SnIn8Se3S4 (No. 166) by ML-r2SCAN → formation energy from the elements -0.49 eV atom⁻¹
MgTlLa2Se (No. 123), neutral missing Se atom, Se-rich by ML-r2SCAN → E_form 4.82 eV
CsSmO2 (P63/mmc) by ML-r2SCAN → static dielectric constant 17.8
AsTa7O19 (No. 188), W dopant on a Ta site by ML-r2SCAN with HSE06 band edges (remark: further charges may be stable) → (0/−) defect level above the top of the valence band 3.53 eV